Neural-network predictions (not first-principles results).

Crystal	Theory	Remark	Result
YScO$_3$/YSc$_x$In$_{1-x}$O$_3$ (x = 0.25) heterojunction, (001) orientation, at the in-plane lattice constant of BiScO$_3$	an ML model of a dielectric-dependent hybrid + SOC	this method failed a lab check	VBO (YScO$_3$ − YSc$_{0.25}$In$_{0.75}$O$_3$) -0.01 eV
BiScO$_3$/NaTa$_x$Sb$_{1-x}$O$_3$ (x = 0.5) heterojunction, (001) orientation, at the in-plane lattice constant of PbHf$_{0.75}$Ti$_{0.25}$O$_3$	an ML model of a dielectric-dependent hybrid + SOC	this method failed a lab check	VBO (BiScO$_3$ − NaTa$_{0.5}$Sb$_{0.5}$O$_3$) 1.01 eV
AgNbO$_3$/K$_x$Na$_{1-x}$SbO$_3$ (x = 0.5) heterojunction, (001) orientation, at the in-plane lattice constant of Ba$_{0.5}$Pb$_{0.5}$TiO$_3$	an ML model of a dielectric-dependent hybrid + SOC	this method failed a lab check	VBO (AgNbO$_3$ − K$_{0.5}$Na$_{0.5}$SbO$_3$) 1.21 eV
Sr$_{0.5}$Pb$_{0.5}$Zr$_{0.25}$Ti$_{0.75}$O$_3$/PbSnO$_3$ heterojunction, (001) orientation, at the in-plane lattice constant of KTaO$_3$	an ML model of a dielectric-dependent hybrid + SOC	this method failed a lab check	VBO (Sr$_{0.5}$Pb$_{0.5}$Zr$_{0.25}$Ti$_{0.75}$O$_3$ − PbSnO$_3$) 0.37 eV